Machine-learned estimates follow: all values approximate what the named method would give, and none is a calculation or measurement. Some random noise has been added.

For the neutral-pair binding energy (positive when the pair is more stable than its separate neutral parts) of the nearest-neighbour configuration of S at an interstitial site and As on the Sb sublattice in GaSb (F-43m), ML-predicted HSE06 yields 0.6 eV.
The ML-predicted HSE06 value of the pair binding energy for diamond containing the Hf interstitial and an extra B atom between lattice sites as nearest neighbours (remark: all defects neutral) is 4.12 eV.
Method: ML-predicted HSE06; property: pairing energy (isolated neutral defects minus neutral pair, positive if bound); structure: interstitial Cr adjacent to the Hf_Ga substitutional defect in GaN; value: 0.8 eV.
Evaluating the neutral binding energy (referenced to the two isolated neutral defects, positive if pairing is favoured) for BeO (P63mc) containing a single Bi atom replacing Be and a single Cl interstitial as nearest neighbours with ML-predicted HSE06 gives about 4.7 eV.
System: the nearest-neighbour configuration of the H-on-O substitution and substitutional Pd on the La site in La2O3 (remark: all defects neutral); functional: ML-predicted HSE06; pair binding energy: 1.19 eV.
The defect-defect binding energy that ML-predicted HSE06 assigns to one N atom in place of a host O atom directly beside the Zr interstitial in GeO2 (P3121) (remark: all defects neutral) is 3.6 eV.
For the 1NN complex of Sr substituting for La with substitutional Ni on the Al site in LaAlO3 (R-3c), ML-predicted HSE06 gives the binding energy (separated minus paired, all defects neutral) as 0.59 eV.
ML-predicted HSE06 | As on the In sublattice as a nearest neighbour of a single Ta interstitial in zinc-blende InP (remark: all defects neutral) | defect-defect binding energy | 2.0 eV
Property: pairwise binding energy; system: Fe at a site normally held by C immediately neighbouring Ti on a host lattice site in C (remark: all defects neutral); ML-predicted HSE06 value: 1.41 eV.
Result for substitutional Sb on the N site and Sb occupying one N site on neighbouring sites in bulk hexagonal BN, ML-predicted HSE06 level, neutral-pair binding energy: about 1.2 eV.
With the ML-predicted HSE06 functional, the pair dissociation energy (energy needed to split the neutral pair into isolated neutral defects) for a pair of adjacent defects in α-Al2O3 comprising the Pd_i defect and substitutional Br on the O site works out to about 0.31 eV.
For the pairwise binding energy for a single W adatom immediately neighbouring one B atom adsorbed on the sheet in monolayer WSe2 (remark: all defects neutral), the ML-predicted HSE06 value is 0.62 eV.
Entry for a pair of adjacent defects in β-Ga2O3 comprising an extra Mn atom between lattice sites and one Sb atom in place of a host O atom: ML-predicted HSE06 defect binding energy (pair and separate parts all uncharged, positive means bound) = 2.0 eV.
For one Li atom in an interstitial position taken up by a vacancy on the O sublattice in rhombohedral LaAlO3 (remark: all defects neutral), ML-predicted HSE06 gives the pair binding energy as 1.15 eV.
